Estimated by a model fitted to DFT

Formula	Method	Remark	Work of separation [J/m²]
chalcopyrite CuInTe2(001)/hexagonal SrCuAs(10-10) interface	surrogate r2SCAN+rVV10	-	1.21
hexagonal Hf(10-11)/monoclinic SrGa4O7(110) interface	surrogate r2SCAN+rVV10	this method failed a lab check: work of separation	3.02
cubic LaPb3(110)/cubic CsH(110) interface	surrogate r2SCAN+rVV10	this method failed a lab check: work of separation	0.6
hexagonal WS2(0001)/cubic SnF3(111) interface	surrogate r2SCAN+rVV10	-	0.14
β-DyH2(111)/hexagonal close-packed Os(10-11) interface	surrogate r2SCAN+rVV10	-	3.46
Fd-3m Ti2C(111) on R-3 Ba2BiSbO6(10-11)	surrogate r2SCAN+rVV10	this method failed a lab check: work of separation	4.19
tetragonal NbPd3(001)/cubic ZrRu(110) interface	surrogate r2SCAN+rVV10	-	4.35
hexagonal Cd(0001)/hexagonal AuSn(10-10) interface	surrogate r2SCAN+rVV10	-	1.04
tetragonal SnF4(001)/tetragonal SnO(001) interface	surrogate r2SCAN+rVV10	-	0.39
α-CaF2(110)/cubic PbSe(110) interface	surrogate r2SCAN+rVV10	-	0.4
Cmcm ZrSi(001) on I-42m Zr3GeO8(101)	surrogate r2SCAN+rVV10	this method failed a lab check: work of separation	1.78
I41/amd YSi2(001) on P-3m1 NiTe2(0001)	surrogate r2SCAN+rVV10	-	0.65